Rough figures, taken from calculations and perturbed at random

formula; symmetry; system; method; remark; result
alpha-aluminium oxide; R3̄c; complex formed by Ca substituting for Al and N substituting for O; approximate HSE06; "Ca_Al–N_O(+5) may not be converged; Ca_Al–N_O(+4) can rearrange into a lower defect; Ca_Al–N_O(+4) may not be converged; the host may rearrange around Ca_Al–N_O(+4)"; ε(5+/4+) − Ev 0.52 eV
orthorhombic hafnium dioxide; Pca2₁; La substituting for Hf; approximate HSE06; -; ε(0/1-) − Ev 0.79 eV
4H-carborundum; -; complex formed by P substituting for C and Ti substituting for Si; approximate HSE06; at or just beyond a band edge in HSE06; ε(0/1-) − Ev 3.57 eV